Machine-learning estimates:

ML-r²SCAN gives a neutral Ge vacancy in Li5SnGe (space group R3m) (Ge-rich) a ΔE_f of 1.96 eV. ML-r2SCAN+rVV10 with HSE06 band edges predicts that Pa-3 MgSe2(100) on Fd-3m Ge(110), fit 2 has a valence band offset of the film with respect to the substrate of -1.26 eV. ML-r²SCAN predicts that Va_N[0] in orthorhombic Lu2FeN3 (space group Immm) (N-rich) has a ΔE_f of 1.32 eV. ML-HSE predicts that a-As11Sb11S78 (remark: a learned potential made the glass) has an estimated band gap excluding tail states of 2.40 eV.